Estimates for ideal, clean interfaces

When Te3SeO8(001) covered by TiSe2(0001) is calculated with ML-r2SCAN+rVV10 (remark: this method failed a lab check: work of separation), the work of separation is 0.2 J/m². When rhombohedral GeTe(11-20) covered by Co2Si(001) is calculated with ML-r2SCAN+rVV10 (remark: this method failed a lab check: work of separation), the work of separation is 2.2 J/m². When Pt(001) on top of andalusite-type Al2SiO5(001) is calculated with ML-r2SCAN+rVV10 (remark: this method failed a lab check: a work of adhesion's change between two substrates), the work of separation is 1 J/m². We ran ML-r2SCAN+rVV10 on V3Si(110) covered by PrH2(110) and found that its work of separation is 2.7 J/m². We ran ML-r2SCAN+rVV10 on ZnSnSb2(100) covered by Cu(100) (remark: this method failed a lab check: work of separation) and found that its work of separation is 1.6 J/m². We ran ML-r2SCAN+rVV10 on BaZrO3(110) covered by SrMg2Bi2(0001) and found that its work of separation is 1 J/m². When MoB2(10-14) covered by Ti2AlN(0001) is calculated with ML-r2SCAN+rVV10, the work of separation is 5 J/m². When LaRu2(111) covered by Cu3Au(111) is calculated with ML-r2SCAN+rVV10, the work of separation is 2.6 J/m². When P63/mcm Zr5Al3C(10-11) on P63/mmc V2GaC(0001) is calculated with ML-r2SCAN+rVV10, the work of separation is 3.9 J/m². We ran ML-r2SCAN+rVV10 on Pb(111) on top of orthorhombic perovskite-type LaGaO3(010) (remark: this method failed a lab check: a work of adhesion's change between two substrates) and found that its work of separation is 1.2 J/m². We ran ML-r2SCAN+rVV10 on MoP(10-10) covered by Mn2Au(103) and found that its work of separation is 2.9 J/m². When Te2O5(001) covered by Sm2O2S(0001) is calculated with ML-r2SCAN+rVV10, the work of separation is 1 J/m². We ran ML-r2SCAN+rVV10 on Immm Ti3B4(001) on P63/mmc AuSn(10-10) and found that its work of separation is 2.7 J/m². We ran ML-r2SCAN+rVV10 on Pm-3m Pd3Sn(100) on Fm-3m Rb2Se(111) (remark: this method failed a lab check: work of separation) and found that its work of separation is 0.9 J/m². We ran ML-r2SCAN+rVV10 on Nb5Se4(110) covered by NbSe2(0001) and found that its work of separation is 0.8 J/m². When CoSn2(110) covered by PmPo(100) is calculated with ML-r2SCAN+rVV10, the work of separation is 1.3 J/m². When VIr3(100) covered by Mo3B2(100) is calculated with ML-r2SCAN+rVV10, the work of separation is 6.1 J/m². When P4/nmm BiOF(001) on P4mm PbTiO3(210) is calculated with ML-r2SCAN+rVV10, the work of separation is 1 J/m². We ran ML-r2SCAN+rVV10 on FePt(001) covered by Hf(10-10) and found that its work of separation is 5.4 J/m². We ran ML-r2SCAN+rVV10 on I4/mmm Sr4As2O(001) on I4/mmm Ca4Bi2O(001) and found that its work of separation is 1.1 J/m². When Cu3Au(100) covered by Pd2Ge(11-21) is calculated with ML-r2SCAN+rVV10, the work of separation is 2.9 J/m². When Na(110) on top of TaN(110) (rock salt type) is calculated with ML-r2SCAN+rVV10 (remark: this method has passed no lab check, and failed one on pairs that react), the work of separation is 1.8 J/m². We ran ML-r2SCAN+rVV10 on P42/mnm SnO2(110) on R-3 MgTiO3(01-12) and found that its work of separation is 1.1 J/m². We ran ML-r2SCAN+rVV10 on Pd(111) on top of Co2Si-type Ni2Si(101) (remark: this method has passed no lab check, and failed one on pairs that react) and found that its work of separation is 4.2 J/m². We ran ML-r2SCAN+rVV10 on I4/mcm Ba3SiO5(112) on I41/amd TiO2(101) and found that its work of separation is 1 J/m². We ran ML-r2SCAN+rVV10 on I4/mcm Ta2B(211) on P4/mmm TiAlN2(001) [rock salt (100)] and found that its work of separation is 2.9 J/m². When MoO3(100) covered by Co2MnSi(110) is calculated with ML-r2SCAN+rVV10 (remark: this method failed a lab check: work of separation), the work of separation is 1.3 J/m². When Ta4AlC3(0001) covered by Pd4Se(001) is calculated with ML-r2SCAN+rVV10, the work of separation is 4.9 J/m². When Pnma Nb2C(100) on P63/mmc Zr(10-10) is calculated with ML-r2SCAN+rVV10, the work of separation is 5.2 J/m². When CaZrO3(100) covered by GaP(110) is calculated with ML-r2SCAN+rVV10, the work of separation is 1.5 J/m². When monoclinic Ga2O3(100) covered by Ag3Sn(001) is calculated with ML-r2SCAN+rVV10 (remark: this method failed a lab check: work of separation), the work of separation is 0.5 J/m². When In(101) covered by ZrB12(111) is calculated with ML-r2SCAN+rVV10, the work of separation is 1.7 J/m².